Machine-learning estimates, not calculations

4H-carborundum, C self-interstitial next to an interstitial Mn atom
functional: estimated HSE
remark: shallow levels aren't counted
(+/2+) charge transition level above the VBM: 0.64 eV